In place of calculations or measurements, all entries below give a machine-learned model's estimate of what the named method would yield. Some random noise has been added.

In this work, the work of separation (relaxed separated slabs minus the joined interface, per unit area, with the impurity on its preferred side) for TiN(001) on Ru-terminated RuSi(111) (caesium chloride type) with F impurities at 5.5e14 cm⁻² where the two meet (remark: this method has passed no lab check, and failed one on pairs that react) at the ML-r2SCAN+rVV10 level is 0.9 J/m².
Question: For In(101) on ZnO(10-10) (wurtzite type) with 2.6 N atoms per square nanometre where the two meet (remark: this method failed a lab check: a work of adhesion's change between two substrates), what is the impurity-modified work of separation in ML-r2SCAN+rVV10? Answer: about 1.51 J/m².
We consider an interface holding B at 6.2 atoms per nm² between Mg(0001) and MgO(001) (rock salt type) (remark: this method failed a lab check: a work of adhesion's change between two substrates), for which the ML-r2SCAN+rVV10 interfacial work of separation is about 0.5 J/m².
The ML-r²SCAN result for the interfacial work of separation (both surfaces relaxed, impurity retained by the one that binds it more strongly) of Ag(111) on W2C(101) (ζ-Fe2N type) with N impurities at 1.1e15 cm⁻² where the two meet (remark: not checked against measurements) is 0.8 J/m².
ML-r2SCAN+rVV10 predicts the relaxed work of separation (impurity left on the energetically preferred surface) for Pd(111)/SnO2(110) (rutile type) with O impurities at 1.4e15 cm⁻² between film and substrate (remark: this method failed a lab check: a work of adhesion's change between two substrates) to be about 1.0 J/m².
[ML-r2SCAN+rVV10] The impurity-modified work of separation for the interface between Rh(001) and TiO2(110) (rutile structure) containing F at a coverage of 0.18 ML (remark: this method failed a lab check: a work of adhesion's change between two substrates) is 1.76 J/m².
